Q: What does ML-r²SCAN shifted to the HSE06 gap give for C$_{9}$H$_{10}$ClNO$_{3}$ in Cc?
A: The energy at which direct absorption first reaches 1 per micrometre is 4.34 eV.

Task: estimate the ML-r²SCAN+rVV10 result for C$_{24}$H$_{20}$Ni$_{3}$N$_{10}$O$_{10}$ in P$\bar{1}$.
Answer: volume dependence of the magnetic moment, ∂ln m/∂ln V -0.03

Task: estimate the ML-r²SCAN+rVV10 result for Ca$_{3}$Ag$_{2}$Be$_{2}$P$_{4}$ in P$\bar{3}$m1.
Answer: vibrational free energy at 600 K -113 meV/atom

Q: What does ML-r²SCAN+rVV10 give for Ta$_{7}$Se$_{9}$ in Cm?
A: The E$_{coh}$ per atom is 6.02 eV per atom.

Q: What does ML-r²SCAN+SOC give for CeBr3 in C2/m?
A: The r2SCAN gap with SOC is 1.19 eV.

Q: What does ML-r²SCAN shifted to the HSE06 gap give for In$_{2}$CoAgF$_{10}$ in P1?
A: The estimated blueshift of the absorption onset from the bandgap is 0.011 eV.

Task: estimate the ML-DFT-r2SCAN result for Ag$_{5}$Zn$_{4}$Ga$_{2}$ in C2/m.
Answer: solar absorptance α$_{s}$ (opaque) 20.7 %

Task: estimate the ML-DFT-r2SCAN result for Ru$_{3}$PtGa$_{4}$ in Pmmm.
Answer: v$_{t}$ 2.89 km/s